Estimates, from a fitted model

# ML-estimated κ_L [W/(m K)]; ML-estimated Young modulus [gigapascals]; ML-estimated bulk modulus [GPa]; ML-estimated volume per atom [Å³]; ML-estimated formation energy [eV/atom]
Bi0.1Sb1.9Te3 [R-3m] = 1.1 47.8 36.7 32.0 -0.13
CaFe2P0.06As1.94 = 4.0 70 64 17.13 -0.59
Ni4Sb9.01Sn2.99 = 2.7 105 80 22.7 -0.22
InSr3As3 = 1.3 63 43.1 29.2 -1.10
SrTiO [F-43m] = 6.6 109 81 18.21 -2.01
Tl2Pd2MnMg = 1.6 78 83 18.56 -0.35
CuIn0.86Al0.14Te2 = 3.7 53 44.1 29.2 -0.35
YbZr10As5 [I4/mcm] = 4.6 165 117 20.2 -1.05
Nb0.85Co0.7SbRh0.3 = 3.8 174 146 18.21 -0.41
NiSe0.5S0.5 = 4.7 104 104 14.69 -0.44
Be2BaSb2 = 4.7 79 50.1 24.3 -0.49
Ca5Ga2Sb6 = 1.2 62 43.9 28.9 -0.85
In0.01Ti0.99GeRu2 [Fm-3m] = 10 332 244 13.72 -0.74
CaGa2As2 = 4.8 99 63 22.8 -0.74
Mg3AlGaSi3As8 = 9 82 68 23.0 -0.43
SnPtGd = 3.2 135 115 21.8 -1.09
Sb2Ge0.21Te0.79Ru = 1.4 116 85 23.5 -0.29
AgNiGaIn2S6 = 2.4 59 52 21.3 -0.66
FeAgP = 3.7 142 119 14.28 -0.18
Bi2Hg2Yb = 1.3 43.8 45.4 28.9 -0.38
LaCu1.25As1.2P0.8 = 3.0 118 92 19.61 -0.90
NbS0.02Se0.98 = 10 194 139 17.82 -0.81
GaRb7Se3S2 = 0.56 21.0 19.2 35.3 -1.29
Ag0.84InZn0.16Se2 = 0.54 41.2 46.0 26.4 -0.49
Ba0.736Sr0.184Fe4Sb12.04 [Im-3] = 1.7 124 88 23.0 -0.20
MgSb2Sn = 4.9 44.9 43.9 33.6 -0.21
CuIn0.56Al0.44Te2 = 4.2 56 47.4 28.3 -0.40
CuIn0.72Al0.28Te2 = 3.7 54 45.7 28.8 -0.37
CoSrP = 6.8 107 80 20.1 -0.86
Tl2BaGeS4 = 0.49 33.0 28.2 27.2 -0.98
Ni2TiCdSb2 = 2.7 121 99 18.49 -0.46
KCdBi = 1.0 31.1 22.0 34.8 -0.36